Rough figures, taken from calculations and perturbed at random

- monoclinic HfO2 in P21/c, La on Hf's site next to interstitial H: approximate DFT-HSE06 pairing energy (> 0 is attractive) for La_Hf⁰ + H_i⁺¹ -> (La_Hf-H_i)⁺¹ 0.39 eV
- CuAu-I ordered InGaAs2 in P-4m2, Zn on Ga's site next to interstitial H, an ordered alloy: approximate DFT-HSE06 pairing energy (> 0 is attractive) for Fermi energy at mid-gap 1.22 eV
- aluminum nitride, O_N-Y_Al complex: approximate DFT-HSE06 pairing energy (> 0 is attractive) for neutral pair from neutral constituents 0.3 eV
- monoclinic zirconia in P21/c, no. 14, N_O-Si_Zr complex: approximate DFT-HSE06 (remark: the host may rearrange around N_O(+3)) pairing energy (> 0 is attractive) for N_O⁺³ + Si_Zr⁰ -> (N_O-Si_Zr)⁺³ 2.51 eV
- low quartz (silica), As_Si-B_Si complex: approximate DFT-HSE06 pairing energy (> 0 is attractive) for Fermi energy at the valence band edge -0.15 eV
- magnesium oxide, Li_Mg-N_O complex: approximate DFT-HSE06 pairing energy (> 0 is attractive) for Li_Mg⁻¹ + N_O⁰ -> (Li_Mg-N_O)⁻¹ 0.03 eV
- h-boron nitride in P63/mmc, no. 194, C_N-v_B complex: approximate DFT-HSE06 (remark: C_N–v_B can rearrange into a lower defect; v_B can rearrange into a lower defect) pairing energy (> 0 is attractive) for C_N⁰ + v_B⁻¹ -> (C_N-v_B)⁻¹ 1.24 eV
- theta-alumina, Hf_Al-v_O complex: approximate DFT-HSE06 (remark: Hf_Al–v_O(+3) has rearranged away from the named sites) pairing energy (> 0 is attractive) for Hf_Al⁺¹ + v_O⁺² -> (Hf_Al-v_O)⁺³ -0.62 eV
- silicon, Sb_Si-v_Si complex: approximate DFT-HSE06 (remark: the host may rearrange around v_Si(-2)) pairing energy (> 0 is attractive) for Fermi energy at the conduction band edge 1.69 eV
- monoclinic HZO in Pc, no. 7, F_O-La_Hf complex, ordered alloy structure: approximate DFT-HSE06 pairing energy (> 0 is attractive) for F_O⁺¹ + La_Hf⁻¹ -> (F_O-La_Hf)⁰ 0.23 eV
- gallium nitride, Si_Ga-F_i complex: approximate DFT-HSE06 (remark: F_i can rearrange into a lower defect) pairing energy (> 0 is attractive) for neutral pair from neutral constituents 3.21 eV
- 4H-silicon carbide in P63mc, no. 186, B_Si-B_Si complex: approximate DFT-HSE06 pairing energy (> 0 is attractive) for Fermi energy at mid-gap -0.55 eV
- gallium arsenide, Si_As-Zn_Ga complex: approximate DFT-HSE06 pairing energy (> 0 is attractive) for Fermi energy at mid-gap -0.73 eV
- zinc oxide, Al_Zn-Cu_Zn complex: approximate DFT-HSE06 pairing energy (> 0 is attractive) for Al_Zn⁺¹ + Cu_Zn⁰ + e⁻ -> (Al_Zn-Cu_Zn)⁰ 0.31 eV
- monoclinic IGZO in P2/m, no. 10, F_O-F_O complex, ordered alloy structure: approximate DFT-HSE06 pairing energy (> 0 is attractive) for Fermi energy at the conduction band edge 0.24 eV
- alpha-tin monoxide, In_Sn-Na_Sn complex: approximate DFT-HSE06 pairing energy (> 0 is attractive) for In_Sn⁻¹ + Na_Sn⁻¹ + 2 h⁺ -> (In_Sn-Na_Sn)⁰ -0.14 eV
- zinc-blende InP in F-43m, Si on In's site next to interstitial H: approximate DFT-HSE06 pairing energy (> 0 is attractive) for neutral pair from neutral constituents 0.97 eV
- C in Fd-3m, Mg on C's site next to Sn on C's site: approximate DFT-HSE06 pairing energy (> 0 is attractive) for Mg_C⁺¹ + Sn_C⁰ + h⁺ -> (Mg_C-Sn_C)⁺² 4.65 eV
- beta-gallium oxide, C_O-C_O complex: approximate DFT-HSE06 pairing energy (> 0 is attractive) for C_O⁻¹ + C_O⁰ -> (C_O-C_O)⁻¹ 2.9 eV
- diamond-cubic Ge in Fd-3m, C on Ge's site next to S on Ge's site: approximate DFT-HSE06 pairing energy (> 0 is attractive) for C_Ge⁰ + S_Ge⁺¹ -> (C_Ge-S_Ge)⁺¹ 0.38 eV
- 2H-tungsten diselenide, P_Se-P_Se complex: approximate DFT-HSE06 (remark: P_Se–P_Se(-2) has its parts in two layers) pairing energy (> 0 is attractive) for P_Se⁻¹ + P_Se⁻¹ -> (P_Se-P_Se)⁻² -0.25 eV
- rutile titanium dioxide, Al_Ti-Mg_Ti complex: approximate DFT-HSE06 (remark: sensitive to the host's soft mode; the host may rearrange around Al_Ti–Mg_Ti(+1)) pairing energy (> 0 is attractive) for Al_Ti⁺¹ + Mg_Ti⁰ -> (Al_Ti-Mg_Ti)⁺¹ 0.69 eV
- gallium phosphide, S_P-v_Ga complex: approximate DFT-HSE06 (remark: v_Ga can rearrange into a lower defect) pairing energy (> 0 is attractive) for S_P⁺¹ + v_Ga⁻³ -> (S_P-v_Ga)⁻² 1.69 eV
- cubic Y2O3 in Ia-3, Ca on Y's site next to a vacancy of Y: approximate DFT-HSE06 (remark: Ca_Y–v_Y(-4) may not be converged) pairing energy (> 0 is attractive) for Fermi energy at the conduction band edge -1.14 eV
- Cu2O in Pn-3m, Zn on Cu's site next to a vacancy of O: approximate DFT-HSE06 pairing energy (> 0 is attractive) for Zn_Cu⁺¹ + v_O⁰ -> (Zn_Cu-v_O)⁺¹ 0.22 eV
- β-silicon nitride, Ti_Si-H_i complex: approximate DFT-HSE06 pairing energy (> 0 is attractive) for neutral pair from neutral constituents 1.79 eV
- sinoite (disilicon dinitride oxide), C_N-P_Si complex: approximate DFT-HSE06 pairing energy (> 0 is attractive) for Fermi energy at the valence band edge 0.05 eV
- cadmium telluride, Cl_Te-Cl_Te complex: approximate DFT-HSE06 (remark: the host may rearrange around Cl_Te–Cl_Te(0)) pairing energy (> 0 is attractive) for Cl_Te⁺¹ + Cl_Te⁺¹ + 2 e⁻ -> (Cl_Te-Cl_Te)⁰ 0.42 eV